Values estimated by a neural network for materials that may not exist (not first-principles results):

ML-DFT-r2SCAN predicts that Cd$_5$Co$_3$Si$_4$O$_{16}$ (P-1, no. 2) has a bulk modulus of 118 GPa. ML-DFT-r2SCAN gives amorphous YAlHfON (26.6 at.% Y, 8.9 at.% Al, 4.8 at.% Hf, 53.1 at.% O and 6.6 at.% N) (remark: a learned potential made the glass) a static dielectric constant of 17. ML-HSE06 on a learned potential's paths gives gold diffusion via vacancies in AuGaSiO$_5$ (Pnma, no. 62) (ion charge: 3, path: the easiest) a migration barrier of 1.9 eV. ML-DFT-HSE06 gives Tl$_2$SrSnCl$_6$ (R3, no. 146) an estimated band gap of 4.0 eV. ML-DFT-r2SCAN gives K$_2$Se (R3, no. 146) an electronic permittivity by r2SCAN of 3.2. ML-HSE06 with spin–orbit coupling predicts that the Cd$_{0.5625}$Zn$_{0.4375}$Se–Cd$_{0.25}$Zn$_{0.75}$Se heterointerface on InP(001) (remark: this method failed a lab check) has an electron barrier from the first layer into the second of 0.2 eV. ML-r2SCAN+D3 gives amorphous Te-S-Ga-Ge (22 at.% S, 10 at.% Ga and 8 at.% Ge, balance Te) (remark: a learned potential made the glass) a formation energy of -0.1 eV/atom. ML-DFT-r2SCAN predicts that CsLiHgO$_2$ (C2/m, no. 12) has an electron effective mass of 0.9 electron masses.